Estimates, from a fitted model

# ML-estimated Knoop hardness [GPa]; ML-estimated highest zone-center phonon frequency [cm-1]
V5GeAu2 is 5.9 299
P2S5 is 0.9 631
AgHgPSe4 is 1.6 405
Pd3SnFe3Mn2 is 3.2 235
HfYb2N3 is 16 534
Y5Se4I6Br is 1.4 227
Bi1.12Sb0.88Pt is 5.6 175
Li10Eu2Ga2Ge2O15 is 6.4 800
Cr3As4 is 6.1 304
EuSbCuS3 (#62) is 1.7 330
Cu1.59Pd0.41 is 2.9 239
Li2SiS3 is 2.6 583
CoB6 is 23 1063
Ta0.09BW0.91 (Cmcm) is 31 681
WAl7Tb3 is 5.7 340
LaTiTaNbHfC5 is 21 737
Na3AlI4Br2 is 0.67 353
Sr0.98Ca0.02HfN2 is 13 636
Co1.91Cr0.09TbGe is 7.7 290
H2CoC is 5.4 2187
SnVTa4Li4 is 4.4 459
SnSrGe (#194) is 2.4 205
Ni0.6Cr0.4 is 3.0 288
MoSr3 is 0.69 149
Cr2Si2Zr is 10 438
FeAl2Se4 is 2.9 410
Ho2MgAs2Pd5 is 4.9 268
Ti0.62Al0.38N is 22 654
TaScZr (#229) is 2.7 221
ScRh3B0.59C0.41 is 9 632
ZrNb2 is 3.0 231
Ag2ZnGeSe4 is 2.0 273